{"compound": "RhPt3Cu", "space_group": "P21/m, No. 11", "method": "ML-r²SCAN", "plasma frequency [eV]": 3.63}
{"compound": "BaMgZnF6", "space_group": "P-31c, No. 163", "system": "at T = 300 K", "method": "ML-r²SCAN", "isotopically pure lattice thermal conductivity [W/(m K)]": 2.28}
{"compound": "Ia-3 Pr2O3(110) on top of Pnma Sb2Se3(100), lattice match 2", "method": "ML-r²SCAN+rVV10 with HSE06 band edges", "remark": "4f levels left out", "valence offset (film less substrate) [eV]": -1.60}
{"compound": "Cu with As in solid solution (750 K)", "method": "ML-r²SCAN", "free energy of segregation to grain boundaries [eV]": -0.59}